Surrogate-model predictions

CrB (010) (Cmcm) on an Ag$_{3}$Sn (001) (Pmmn) substrate by ML-r2SCAN+rVV10 => work of separation 2.88 J/m²
P4/nmm CuMnAs(100) on P-3m1 CaMg2As2(0001) by ML-r2SCAN+rVV10 (remark: this method failed a lab check: work of separation) => work of separation 1.21 J/m²
P63/mmc Ti2AlN(0001) on Fm-3m TbN(100) by ML-r2SCAN+rVV10 (remark: this method failed a lab check: work of separation) => work of separation 3.54 J/m²
R-3m NaHF2(11-20) on C2/m SrBi2O4(100) by ML-r2SCAN+rVV10 => work of separation 0.26 J/m²
CaGe$_{2}$O$_{5}$ (010) (P$\bar{1}$) on a Bi$_{2}$OS$_{2}$ (001) (P4/nmm) substrate by ML-r2SCAN+rVV10 => work of separation 0.49 J/m²
NaO (10$\bar{1}$0) (P$\bar{6}$2m) on a CsN$_{3}$ (112) (I4/mcm) substrate by ML-r2SCAN+rVV10 => work of separation 0.91 J/m²
DyH$_{2}$ (111) (Fm$\bar{3}$m) on a FeSi (100) (P2$_{1}$3) substrate by ML-r2SCAN+rVV10 (remark: this method failed a lab check: work of separation) => work of separation 2.68 J/m²
Mo$_{2}$C (101) (Pbcn) on a PtAl (111) (P2$_{1}$3) substrate by ML-r2SCAN+rVV10 => work of separation 4.06 J/m²
TaN (10$\bar{1}$0) (P$\bar{6}$2m) on a Ta$_{6}$S (10$\bar{1}$) (C2/c) substrate by ML-r2SCAN+rVV10 => work of separation 3.99 J/m²
Hf (10$\bar{1}$0) (P6$_{3}$/mmc) on a TbTe (100) (Fm$\bar{3}$m) substrate by ML-r2SCAN+rVV10 => work of separation 1.78 J/m²
Pt$_{2}$Ge$_{3}$ (100) (Pnma) on a Nb$_{2}$AlC (0001) (P6$_{3}$/mmc) substrate by ML-r2SCAN+rVV10 => work of separation 4.04 J/m²
CoSn$_{2}$ (100) (I4/mcm) on a RuO$_{2}$ (110) (P4$_{2}$/mnm) substrate by ML-r2SCAN+rVV10 => work of separation 1.65 J/m²
LaZn$_{5}$ (0001) (P6/mmm) on a SrF$_{2}$ (111) (Fm$\bar{3}$m) substrate by ML-r2SCAN+rVV10 (remark: this method failed a lab check: work of separation) => work of separation 0.54 J/m²
Rb$_{2}$O (110) (Fm$\bar{3}$m) on an InGaAs$_{2}$ (100) (P$\bar{4}$m2) [zincblende (110)] substrate by ML-r2SCAN+rVV10 => work of separation 0.84 J/m²
ZrO$_{2}$ (100) (P4$_{2}$/nmc) on a ZnGeN$_{2}$ (010) (Pna2$_{1}$) substrate by ML-r2SCAN+rVV10 => work of separation 1.64 J/m²
TaNi$_{3}$ (100) (Pmmn) on a NbGe$_{2}$ (10$\bar{1}$0) (P6$_{2}$22) substrate by ML-r2SCAN+rVV10 => work of separation 3.68 J/m²